compound & space group & case & method & defect formation energy [eV] \\
\hline
ZrPd$_2$ & I4/mmm & neutral missing Pd atom, palladium-rich environment & ML-r2SCAN meta-GGA & 1.86 \\